Surrogate-model predictions

Task: estimate the surrogate HSE06 hybrid DFT result for the B_{Si}–O_{i} pair in α-quartz silicon(IV) oxide.
Answer: complex binding energy ((B_{Si}–O_{i})[3-] from B_{Si}[-] + O_{i}[2-], energy released on pairing) -1.65 eV

Q: What does surrogate HSE06 hybrid DFT give for Ni on Sn's site next to interstitial Be in rutile SnO2 (space group P42/mnm)?
A: The complex binding energy ((Ni_{Sn}–Be_{i})[+] from Ni_{Sn}[-] + Be_{i}[2+], energy released on pairing) is 1.57 eV.

Task: estimate the ML-HSE06 hybrid DFT result for Al on Si's site next to Ba on Si's site in diamond cubic Si (space group Fd-3m).
Answer: complex binding energy ((Al_{Si}–Ba_{Si})[+] from Al_{Si}[-] + Ba_{Si}[2+], energy released on pairing) 1.6 eV

Task: estimate the estimated HSE06 hybrid DFT result for the S_{O}–V_{Ti} pair in rutile titanium(IV) oxide.
Answer: complex binding energy ((S_{O}–V_{Ti})[2-] from S_{O}[2+] + V_{Ti}[4-], energy released on pairing) 1.74 eV